Machine-learning estimates for materials that may not exist (not simulated directly).

Within ML-r2SCAN, LaTa2Fe4Si5C2 (Ibam) is found to have an estimated band gap of 0.00 eV.

Within ML-r2SCAN, tetragonal Mo4Sr11O24 (I41/a) is found to have an estimated band gap of 1.36 eV.

Within ML-r2SCAN, Ba2YSn2 (C2/m) is found to have an estimated band gap of 0.00 eV.

trigonal Ni2NaBO2 (P-3m1) was studied in ML-r2SCAN, where its estimated band gap equals 0.00 eV.

Within ML-r²SCAN+U, manganese metasilicate clinopyroxene is found to have an estimated band gap of 3.31 eV.

trigonal Fe3H2 (P-31c) was studied in ML-r2SCAN, where its estimated band gap equals 0.00 eV.

Within ML-PBEsol, ThFeAl4 (Cmcm) is found to have an estimated band gap of 0.00 eV.

Within ML-r²SCANh, monoclinic Ca7C3O6F8 (C2/m) is found to have an estimated band gap of 5.87 eV.

orthorhombic Gd2CN3F (Cmmm) was studied in ML-r2SCAN, where its estimated band gap equals 2.04 eV.

Within ML-r2SCAN, tetragonal SiZnRh4Ir2 (P4/mmm) is found to have an estimated band gap of 0.00 eV.

rhombohedral BeCo3Sc2 (R-3m) was studied in ML-r2SCAN, where its estimated band gap equals 0.00 eV.

tetragonal Mg2Zr5Si7Ir16Ru (P4/mmm) was studied in ML-r2SCAN, where its estimated band gap equals 0.00 eV.

Within ML-r2SCAN, orthorhombic Co3ThY (Immm) is found to have an estimated band gap of 0.00 eV.

Ni2GeZn6 (P-3m1) was studied in ML-r2SCAN, where its estimated band gap equals 0.00 eV.

rhombohedral BiCsTe2 (R-3m) was studied in ML-r²SCAN+rVV10, where its estimated band gap equals 1.31 eV.

Within ML-r2SCAN, tetragonal Na2SN2 (I4/mmm) is found to have an estimated band gap of 2.39 eV.